Estimates from a network trained on simulations for known or invented materials (not simulated directly):

formula & theory & remark & effective work function of the metal on the dielectric [eV] \\
\hline
Lu–a-HfO$_{2}$ interface, interfacial oxygen 4.5 nm⁻² & ML-DFT-r2SCAN & a learned potential made the glass; this method failed a lab check & 3.36 \\
Nb$_{3}$Sc–a-ZrO$_{2}$ interface & ML-DFT-r2SCAN & a learned potential made the glass; this method failed a lab check & 3.71 \\
crystalline Ti$_{3}$TaN$_{4}$–a-SiO$_{2}$ interface & ML-DFT-r2SCAN & a learned potential made the glass; this method failed a lab check & 3.48 \\
crystalline Ti3MoC4 on amorphous ZrO2 & ML-DFT-r2SCAN & a learned potential made the glass; this method failed a lab check & 4.20 \\
crystalline Cu$_{3}$Al–a-HfO$_{2}$ interface, interfacial oxygen 4.5 nm⁻² & ML-DFT-r2SCAN & a learned potential made the glass; this method failed a lab check & 4.50 \\
crystalline TcAl on amorphous HfO2 with 4.5 O/nm² between them & ML-DFT-r2SCAN & a learned potential made the glass; this method failed a lab check & 4.35 \\
Al$_{3}$La–a-HfO$_{2}$ interface & ML-DFT-r2SCAN & a learned potential made the glass; this method failed a lab check & 3.36 \\
La–a-Al$_{2}$O$_{3}$ interface, interfacial oxygen 2 nm⁻² & ML-DFT-r2SCAN & a learned potential made the glass; this method failed a lab check & 3.36 \\